# Values estimated by a neural network for known or invented materials (not calculations)

Calculations on amorphous Ta39Si19Al29Cu13 with ML-DFT (r2SCAN) (remark: a learned potential made the glass) yield a gravimetric density of 9.8 g/cm^3.
Calculations on Ga vacancy in Nd2SmGaFeSe7 (space group P21212) with ML-r2SCAN+rVV10 with HSE06 band edges (remark: further charges may be stable; 4f levels left out) yield a charge-state transition level (−1/0) referenced to the VBM of 0.5 eV.
Calculations on ordered W0.5Mo0.5B (space group I-4m2, No. 119) with ML-DFT (r2SCAN) yield an incompressibility of 344 GPa.
With ML-r2SCAN+rVV10, we obtain for Fd-3m HfW2(100) on Pa-3 SrN2O6(110) (remark: this method failed a lab check) a work of separation per unit area of 4.8 J m⁻².
With ML-DFT (r2SCAN), we obtain for CuZr2Ni2AuMg3 (space group P-1, No. 2) an E_f of -0.3 eV per atom.
With ML-r2SCAN+U, we obtain for BaFeS(BS3) (space group Pnma) a me* of 7 m₀.
Calculations on NiAu2F8 (space group P21/c, No. 14) with ML-r2SCAN+U and HSE06 yield a low-frequency dielectric constant of 4.2.
Calculations on the (01-12) face of BaLiMgB13C3 (space group R32, No. 155) (from the bulk band edges) with ML-DFT (r2SCAN) yield a valence band maximum below the vacuum level of 4.3 eV.